Estimates, from a fitted model

Each compound, then its ML-estimated high-frequency relative permittivity
Cd0.84Hg0.16O = 5.6
B₀.₉₆N₀.₀₄ = 7.5
Zn₀.₈Cu₀.₂SiO₃ = 2.74
KBe₄Sb₃ = 10.3
PSb = 23.7
Sr3MgTa2O9 = 3.95
Al₀.₅₆In₀.₀₃B₀.₀₈₂Ga₀.₃₂₈N = 4.50
LiBaAs = 8.3
Er3SeO3F5 = 3.06
GaV2Te2Au2Cu = 13.6
Mo₂WO₆ = 7.1
ordered Ga₀.₅Al₀.₅Te = 8.6
SeS₃ = 5.5
Ce₀.₉₄Eu₀.₀₆O₁.₉₂₅ = 5.5
Cd0.94Cu0.06Cr2Se4 = 8.5
R-3 FeWF6 = 2.43
S1.9O2.1 = 3.09
Sc₂HgS₄ (Fd-3m, no. 227) = 6.8
CaCo2S4 = 9.5
Ir₀.₉₁Te₀.₄Se₁.₆ = 15.8
Al0.79Ga0.21N = 4.33
TbAlS3 = 6.4
Sc₂CdTe₄ = 8.8
BaLaYO₄ = 4.09